Cr3Rh/a-HfO2 interface | ML-r2SCAN meta-GGA (remark: a learned potential made the glass; this method failed a lab check) | effective metal work function 4.08 eV
MnCd/a-ZrO2 interface, with 2 interfacial O atoms per nm² | ML-r2SCAN meta-GGA (remark: a learned potential made the glass; this method failed a lab check) | effective metal work function 4.16 eV
crystalline Mo3Ta/a-HfO2 interface, with 7 interfacial O atoms per nm² | ML-r2SCAN meta-GGA (remark: a learned potential made the glass; this method failed a lab check) | effective metal work function 4.27 eV
crystalline Mo3FeN4/a-Al2O3 interface | ML-r2SCAN meta-GGA (remark: a learned potential made the glass; this method failed a lab check) | effective metal work function 3.87 eV
crystalline Ir3Ga/a-ZrO2 interface, with 7 interfacial O atoms per nm² | ML-r2SCAN meta-GGA (remark: a learned potential made the glass; this method failed a lab check) | effective metal work function 5.53 eV
MgAu on amorphous Al2O3 | ML-r2SCAN meta-GGA (remark: a learned potential made the glass; this method failed a lab check) | effective metal work function 3.65 eV
MgSi/a-ZrO2 interface | ML-r2SCAN meta-GGA (remark: a learned potential made the glass; this method failed a lab check) | effective metal work function 3.58 eV
crystalline NbZrN2/a-Al2O3 interface | ML-r2SCAN meta-GGA (remark: a learned potential made the glass; this method failed a lab check) | effective metal work function 4.08 eV
largely disordered AuRu/a-HfO2 interface, with 4.5 interfacial O atoms per nm² | ML-r2SCAN meta-GGA (remark: a learned potential made the glass; this method failed a lab check) | effective metal work function 5.69 eV
crystalline Ti3Ir/a-SiO2 interface | ML-r2SCAN meta-GGA (remark: a learned potential made the glass; this method failed a lab check) | effective metal work function 3.83 eV
crystalline Ta3PdN4/a-ZrO2 interface, with 7 interfacial O atoms per nm² | ML-r2SCAN meta-GGA (remark: a learned potential made the glass; this method failed a lab check) | effective metal work function 5.08 eV
crystalline MoBeN2 on amorphous HfSiO4 | ML-r2SCAN meta-GGA (remark: a learned potential made the glass; this method failed a lab check) | effective metal work function 4.15 eV
crystalline SnMo/a-ZrO2 interface | ML-r2SCAN meta-GGA (remark: a learned potential made the glass; this method failed a lab check) | effective metal work function 4.14 eV
crystalline V3NbN4/a-SiO2 interface | ML-r2SCAN meta-GGA (remark: a learned potential made the glass; this method failed a lab check) | effective metal work function 3.74 eV
Cd3Ta/a-ZrO2 interface, with 2 interfacial O atoms per nm² | ML-r2SCAN meta-GGA (remark: a learned potential made the glass; this method failed a lab check) | effective metal work function 4.06 eV
Ca3Ni/a-Al2O3 interface | ML-r2SCAN meta-GGA (remark: a learned potential made the glass; this method failed a lab check) | effective metal work function 3.26 eV
Pb3La/a-ZrO2 interface | ML-r2SCAN meta-GGA (remark: a learned potential made the glass; this method failed a lab check) | effective metal work function 3.64 eV
crystalline IrRu/a-HfSiO4 interface | ML-r2SCAN meta-GGA (remark: a learned potential made the glass; this method failed a lab check) | effective metal work function 5.11 eV
largely disordered AlCu/a-Al2O3 interface, with 4.5 interfacial O atoms per nm² | ML-r2SCAN meta-GGA (remark: a learned potential made the glass; this method failed a lab check) | effective metal work function 3.92 eV
largely disordered Mg3Ba/a-HfO2 interface | ML-r2SCAN meta-GGA (remark: a learned potential made the glass; this method failed a lab check) | effective metal work function 3.22 eV
crystalline TaZrC2/a-HfO2 interface, with 2 interfacial O atoms per nm² | ML-r2SCAN meta-GGA (remark: a learned potential made the glass; this method failed a lab check) | effective metal work function 5.04 eV
CoHf on amorphous SiO2 | ML-r2SCAN meta-GGA (remark: a learned potential made the glass; this method failed a lab check) | effective metal work function 3.66 eV
Mo3Ga/a-Al2O3 interface | ML-r2SCAN meta-GGA (remark: a learned potential made the glass; this method failed a lab check) | effective metal work function 4.07 eV
crystalline TaV/a-HfO2 interface, with 4.5 interfacial O atoms per nm² | ML-r2SCAN meta-GGA (remark: a learned potential made the glass; this method failed a lab check) | effective metal work function 3.95 eV